yttrium sesquioxide (space group Fddd), Mg replacing Y | ML-HSE (remark: further charges may be stable) | (-/0) level relative to the valence band maximum 0.9 eV
Hf₈Mg₄Ti₃ZnN₁₆(001) surface (space group I4/mmm) | ML-r²SCAN | E_surf 1.3 J/m²